Surrogate-model predictions

surrogate HSE06 hybrid DFT run on monoclinic hafnium oxide, Nb–B complex (NbHf–BHf) (remark: shallow levels aren't counted) finished: trap level E_t − E_v (+/0) = 0.76 eV
ML-HSE06 hybrid DFT run on 3C-SiC [F-43m], C on Si's site next to Sn on C's site (remark: shallow levels aren't counted) finished: trap level E_t − E_v (+/0) = 0.97 eV